A fitted model's guesses for known or invented materials

## Ti(0001) [P63/mmc]/Mo2GaC(0001) [P63/mmc] interface
ML-r2SCAN+rVV10 results
contact potential: -0.01 eV

## TaB2(0001) [P6/mmm]/Pb(100) [Fm-3m] interface
ML-r2SCAN+rVV10 results
contact potential: 1.06 eV

## P63/mcm Zr5Al3C(10-10) on P63/mcm Hf5Al3N(10-10)
ML-r2SCAN+rVV10 results
contact potential: -0.06 eV

## TbZn(110) [Pm-3m]/La(0001) [P63/mmc] interface
ML-r2SCAN+rVV10 results
contact potential: 0.28 eV

## Pm-3m ErMg(100) on Fm-3m Ir(111), fit 4
ML-r2SCAN+rVV10 results
contact potential: -2.58 eV

## Ba3SnO(111) [Pm-3m]/Ta4AlC3(0001) [P63/mmc] interface
ML-r2SCAN+rVV10 results
contact potential: -2.11 eV

## ZrSiS(001) [P4/nmm]/Mo5Si3(110) [I4/mcm] interface
ML-r2SCAN+rVV10 results
contact potential: 0.28 eV

## WP2(111) [Cmc21]/Ti5Al2C3(0001) [R-3m] interface
ML-r2SCAN+rVV10 results
contact potential: -0.06 eV

## NbO(100) [Pm-3m]/SrRuO3(010) [Pnma] interface
ML-r2SCAN+rVV10 results
contact potential: -1.49 eV

## Pd2Si(10-10) [P-62m]/Ti(0001) [P63/mmc] interface
ML-r2SCAN+rVV10 results
contact potential: 0.02 eV

## ZrSi2(021) [Cmcm]/ErGa2(0001) [P6/mmm] interface, fit 2
ML-r2SCAN+rVV10 results
contact potential: 1.08 eV

## Pnma Ni2Ge(100) on Pm-3n Mo3Si(100)
ML-r2SCAN+rVV10 results
contact potential: 0.61 eV

## Al(100) [Fm-3m]/PdCu3(111) [Pm-3m] interface
ML-r2SCAN+rVV10 results
contact potential: -0.62 eV

## PrCd(110) [Pm-3m]/Zr(0001) [P63/mmc] interface
ML-r2SCAN+rVV10 results
contact potential: -0.93 eV

## P63/mcm Ta5N6(0001) on Fm-3m TiN(100), fit 2
ML-r2SCAN+rVV10 results
contact potential: 1.15 eV

## P63/mmc Mg(10-11) on P63/mmc Ti2GaC(0001)
ML-r2SCAN+rVV10 results
contact potential: -1.01 eV